Machine-learning estimates, not calculations

Crystal	Symmetry	Case	Functional	Remark	Result
diamond cubic Si	-	manganese–platinum defect pair (Mn<sub>i</sub>–Pt<sub>Si</sub>)	ML-estimated HSE	-	binding energy (positive if they attract) (between neutral defects) 1.57 eV
4H-SiC	-	zinc–magnesium defect pair (Zn<sub>Si</sub>–Mg<sub>Si</sub>)	ML-HSE	shallow levels aren't counted	transition level above valence band (-2/-3) 1.54 eV
beta-Ga2O3	C2/m	interstitial Ni next to interstitial O	estimated HSE	shallow levels aren't counted	transition level above valence band (-1/-2) 4.06 eV
zincite (ZnO)	-	manganese–copper defect pair (Mn<sub>i</sub>–Cu<sub>Zn</sub>)	ML-HSE	shallow levels aren't counted	transition level above valence band (+3/+2) 0.43 eV
argutite (GeO<sub>2</sub>)	-	nitrogen–iron defect pair (N<sub>O</sub>–Fe<sub>Ge</sub>)	ML-HSE	-	binding energy (positive if they attract) (Fe_Ge(-1) + N_O(0) → Fe_Ge–N_O(-1)) 0.12 eV
baddeleyite-type HfO<sub>2</sub>	-	cobalt–nitrogen defect pair (Co<sub>i</sub>–N<sub>O</sub>)	ML-estimated HSE	shallow levels aren't counted	transition level above valence band (+6/+5) 0.77 eV
α-Al<sub>2</sub>O<sub>3</sub>	R-3c	tin–phosphorus defect pair (Sn<sub>Al</sub>–P<sub>Al</sub>)	ML-predicted HSE	-	binding energy (positive if they attract) (P_Al(-2) + Sn_Al(-1) → P_Al–Sn_Al(-3)) 0.94 eV
monoclinic ZrO<sub>2</sub>	P2<sub>1</sub>/c	tungsten–lanthanum defect pair (W<sub>Zr</sub>–La<sub>Zr</sub>)	ML-predicted HSE	shallow levels aren't counted	transition level above valence band (0/-1) 3.74 eV